These calculated values have been blurred a little, so none is exact

* α-Al2O3 [R-3c], Ca on Al's site next to Mg on Al's site: approximate HSE06 hybrid DFT (remark: the host may rearrange around Ca_Al–Mg_Al(+1)) Eb for Ca_Al^{1+} + Mg_Al^{0} → (Ca_Al–Mg_Al)^{1+} (energy cost of separating the pair) 0.58 eV
* β-Si3N4 [P6_3/m], hydrogen–hydrogen defect pair (H_i–H_i): approximate HSE06 hybrid DFT Eb for H_i^{1+} + H_i^{1+} → (H_i–H_i)^{2+} (energy cost of separating the pair) -0.54 eV
* In2O3 [Ia-3], Fe migration by the vacancy mechanism, bixbyite, on In's site, paired with a vacancy of In, charge -3, unpaired electrons: 5: approximate r2SCAN meta-GGA three-dimensional migration energy 2.25 eV
* GaAs [F-43m], Mn migration by the interstitial mechanism, zinc-blende, charge +2, unpaired electrons: 5: approximate HSE06 hybrid DFT three-dimensional migration energy 0.64 eV
* monoclinic InGaZnO4 (indium gallium zinc oxide) [P2/m], tin–aluminum defect pair (SnGa–AlGa), ordered alloy structure: approximate HSE06 hybrid DFT Eb for n-type limit, EF = Ec (energy cost of separating the pair) -0.07 eV
* alpha-quartz GeO2 [P3121], Y on Ge's site next to interstitial H: approximate HSE06 hybrid DFT (remark: Y_Ge can rearrange into a lower defect) Eb for neutral pair from neutral constituents (energy cost of separating the pair) 5.2 eV
* MgO [Fm-3m], Mn migration by the interstitial mechanism, rock-salt, charge +2, unpaired electrons: 5: approximate r2SCAN meta-GGA three-dimensional migration energy 0.82 eV
* monoclinic HfO2 [P2_1/c], niobium–barium defect pair (NbHf–BaHf): approximate HSE06 hybrid DFT (remark: the host may rearrange around Ba_Hf–Nb_Hf(+2); a lower state of Ba_Hf–Nb_Hf(+2) may be missing; the host may rearrange around Ba_Hf–Nb_Hf(+1)) ε(2+/1+) − Ev 0.56 eV